Ba6Te4Ir3PdO (space group P4/mmm) | ML-r²SCAN | plasma energy 2.64 eV
K6MgAu8 (space group Immm) | ML-r²SCAN+rVV10 | plasma energy 3.03 eV
MnFe2SnC (space group C2/m) | ML-r²SCAN | plasma energy 2.18 eV
Rh3PdPt3 (space group R-3) | ML-r²SCAN | plasma energy 5.18 eV
CuGaAl (space group P42/mmc) | ML-r²SCAN | plasma energy 8.17 eV
Y6Sc2SiO (space group Fm-3m) | ML-r²SCAN | plasma energy 2.00 eV
CaAu4RhMn2 (space group R-3m) | ML-r²SCAN | plasma energy 4.07 eV
CuBi (space group Pmma) | ML-r²SCAN+rVV10, from the Fermi surface | average plasma frequency ω_p 5.18 eV